Machine-learning estimates, not calculations

| Crystal | Method | Remark | Result |
|---|---|---|---|
| Al3Sc(111) on SrMoO3(110) (cubic perovskite structure) | ML-r2SCAN+rVV10 | this method has passed no lab check, and failed one on pairs that react | interface separation energy 1.92 J m⁻² |
| Ag₂GeS₃(100)/hexagonal CdSe(10-10) | ML-r2SCAN+rVV10 | - | work of separation per unit area 0.35 J m⁻² |